Machine-learning estimates, not calculations

film of Pbcn V2C(111) on Pbam Ca2SnO4(111)
functional: ML-estimated r2SCAN+rVV10
remark: this method failed a lab check: work of separation
work of separation per unit area: 2.72 J/m^2

film of F-43m GaN(100) on P42/mnm GeO2(100)
functional: ML-estimated r2SCAN+rVV10
work of separation per unit area: 3.03 J/m^2

Ag(001) on a Ti-terminated Ti3SiC2(0001) substrate
functional: ML-estimated r2SCAN+rVV10
remark: this method has passed no lab check, and failed one on pairs that react
interface separation energy: 3.29 J/m^2

film of P63/mmc Zr(0001) on Pnma SrIn2O4(100)
functional: ML-estimated r2SCAN+rVV10
remark: this method failed a lab check: work of separation
work of separation per unit area: 4.34 J/m^2

film of C2/c Nb2O5(001) on I-4 ZnIn2Te4(100)
functional: ML-estimated r2SCAN+rVV10
work of separation per unit area: 0.19 J/m^2

film of I4/mcm Ta2Ni(110) on P6/mmm SrAg5(0001)
functional: ML-estimated r2SCAN+rVV10
work of separation per unit area: 2.94 J/m^2

film of P6/mmm NbB2(10-11) on I4/mmm Ca4As2O(001)
functional: ML-estimated r2SCAN+rVV10
remark: this method failed a lab check: work of separation
work of separation per unit area: 1.07 J/m^2

I4/m Ta4N5(100) on I4/mmm La2O2Te(101)
functional: ML-estimated r2SCAN+rVV10
remark: this method failed a lab check: work of separation
work of separation per unit area: 1.4 J/m^2

film of Fm-3m VN(100) on R-3m AgScO2(01-12)
functional: ML-estimated r2SCAN+rVV10
remark: this method failed a lab check: work of separation
work of separation per unit area: 1.23 J/m^2

film of P63/mmc Ho(0001) on R-3m RbErS2(10-14)
functional: ML-estimated r2SCAN+rVV10
remark: this method failed a lab check: work of separation
work of separation per unit area: 1.26 J/m^2

film of R-3 Pd20Te7(01-12) on P4/mbm V3B2(110)
functional: ML-estimated r2SCAN+rVV10
work of separation per unit area: 4.26 J/m^2

film of C2/m TaSb2(20-1) on P4/mmm FeNi(101)
functional: ML-estimated r2SCAN+rVV10
work of separation per unit area: 2.52 J/m^2

film of Pm-3m ZrRu(100) on F-43m CdS(110)
functional: ML-estimated r2SCAN+rVV10
remark: this method failed a lab check: work of separation
work of separation per unit area: 2.46 J/m^2

Cmcm Hf3AlN(021) on Pm-3m ScPt3(110)
functional: ML-estimated r2SCAN+rVV10
work of separation per unit area: 5.2 J/m^2

Pm-3m LaPd3(100) on C2/m HgCdO2(100)
functional: ML-estimated r2SCAN+rVV10
remark: this method failed a lab check: work of separation
work of separation per unit area: 2.67 J/m^2

film of Pnma NiSi(001) on Pbcn BiVO4(010)
functional: ML-estimated r2SCAN+rVV10
remark: this method failed a lab check: work of separation
work of separation per unit area: 1.5 J/m^2

film of Fd-3m SrPd2(110) on P3221 SiO2(01-11)
functional: ML-estimated r2SCAN+rVV10
remark: this method failed a lab check: work of separation
work of separation per unit area: 1.77 J/m^2

film of P63/mmc Er(0001) on Fm-3m K2PtCl6(111)
functional: ML-estimated r2SCAN+rVV10
remark: this method failed a lab check: work of separation
work of separation per unit area: 2.26 J/m^2

film of Im-3m Mo(110) on Pnma La2TiO5(100)
functional: ML-estimated r2SCAN+rVV10
remark: this method failed a lab check: work of separation
work of separation per unit area: 1.81 J/m^2

film of Im-3m Nb(111) on Cmcm NbB(010)
functional: ML-estimated r2SCAN+rVV10
work of separation per unit area: 4.64 J/m^2

film of Fm-3m TaN(100) on P4/mmm K2PdCl4(001)
functional: ML-estimated r2SCAN+rVV10
remark: this method failed a lab check: work of separation
work of separation per unit area: 1.11 J/m^2

film of Ibam Ti6Ge5(110) on P63/mmc Mg(10-10)
functional: ML-estimated r2SCAN+rVV10
work of separation per unit area: 1.96 J/m^2

film of Pbam Pb3O4(110) on P-3m1 Li2CeP2(0001)
functional: ML-estimated r2SCAN+rVV10
work of separation per unit area: 0.75 J/m^2

film of Fd-3m LaMg2(111) on P-3m1 La2O2S(0001)
functional: ML-estimated r2SCAN+rVV10
remark: this method failed a lab check: work of separation
work of separation per unit area: 0.92 J/m^2